Machine-learning estimates, not calculations

| compound | functional | remark | work of separation [J m⁻²] |
|---|---|---|---|
| SrHfO$_3$(001)/K(110) interface | estimated r2SCAN+rVV10 | this method failed a lab check: a work of adhesion's change between two substrates | 0.57 |
| SrPd$_2$(111) [Fd$\bar{3}$m] on top of Ag(110) [Fm$\bar{3}$m] | estimated r2SCAN+rVV10 | - | 1.8 |
| C2/m TaAs2(20-1) on P-3m1 SnS2(0001) | estimated r2SCAN+rVV10 | this method failed a lab check: work of separation | 0.32 |
| Pm-3m ScAl3(110) on Pbcn FeAl3Si2(001) | estimated r2SCAN+rVV10 | - | 2.61 |
| AuSn(0001) [P6$_3$/mmc] on top of HfRu(110) [Pm$\bar{3}$m] | estimated r2SCAN+rVV10 | - | 2.97 |
| Al(111) [Fm$\bar{3}$m] on top of CoGe$_2$(111) [Cmce] | estimated r2SCAN+rVV10 | - | 1.87 |
| Fm-3m ScSe(100) on R-3m PdCoO2(01-15) | estimated r2SCAN+rVV10 | - | 2.98 |
| In(110) [I4/mmm] on top of RuO$_2$(101) [P4$_2$/mnm] | estimated r2SCAN+rVV10 | - | 1.7 |
| Fm-3m NiSi2(110) on Pm-3m YbHg(110) | estimated r2SCAN+rVV10 | - | 2.42 |
| Zr$_3$Te(110) [I$\bar{4}$] on top of MgAl$_2$C$_2$(0001) [P$\bar{3}$m1] | estimated r2SCAN+rVV10 | this method failed a lab check: work of separation | 3.18 |
| P6/mmm YB2(10-10) on R-3m PtTe(0001) | estimated r2SCAN+rVV10 | - | 2.03 |
| NdHg(111) [Pm$\bar{3}$m] on top of RuAl$_2$(001) [Fddd] | estimated r2SCAN+rVV10 | this method failed a lab check: work of separation | 2.38 |